1. cubic potassium chloride (100) on a cubic strontium zirconate (110) substrate, fit 2: ML-r²SCAN+rVV10 (remark: this method failed a lab check) work of separation W_sep 0.47 J/m²
2. hexagonal tungsten carbide (10-10) on a cubic gallium phosphide (110) substrate: ML-r²SCAN+rVV10 (remark: this method failed a lab check) work of separation W_sep 1.91 J/m²
3. bcc tantalum (110) on a β-W (100) substrate: ML-r²SCAN+rVV10 (remark: this method failed a lab check) work of separation W_sep 5.83 J/m²
4. perovskite yttrium scandate (110) on a L12 trinickel silicide (111) substrate: ML-r²SCAN+rVV10 (remark: this method failed a lab check) work of separation W_sep 1.82 J/m²
5. R-3c AlF3(01-12) on Ia-3 Pr2O3(100): ML-r²SCAN+rVV10 (remark: this method failed a lab check) work of separation W_sep 1.00 J/m²
6. cubic silicon (100) on a cubic indium arsenide (110) substrate: ML-r²SCAN+rVV10 (remark: this method failed a lab check) work of separation W_sep 1.46 J/m²
7. Fm-3m Pd(111) on Pm-3m SrTiO3(100): ML-r²SCAN+rVV10 (remark: this method failed a lab check) work of separation W_sep 1.52 J/m²
8. hexagonal tungsten mononitride (0001) on a cubic lead selenide (100) substrate: ML-r²SCAN+rVV10 (remark: this method failed a lab check) work of separation W_sep 2.48 J/m²
9. cubic barium fluoride (111) on a cubic boron phosphide (111)B substrate: ML-r²SCAN+rVV10 (remark: this method failed a lab check) work of separation W_sep 0.32 J/m²
10. cubic zirconium dodecaboride (110) on a defect chalcopyrite zinc indium telluride (100) substrate: ML-r²SCAN+rVV10 (remark: this method failed a lab check) work of separation W_sep 1.15 J/m²
11. hexagonal tungsten mononitride (0001) on a tetragonal AlInP2 (112) [zincblende (110)] substrate: ML-r²SCAN+rVV10 (remark: this method failed a lab check) work of separation W_sep 3.40 J/m²
12. cubic strontium fluoride (110) on a hexagonal Nb3S4 (10-10) substrate: ML-r²SCAN+rVV10 (remark: this method failed a lab check) work of separation W_sep 0.93 J/m²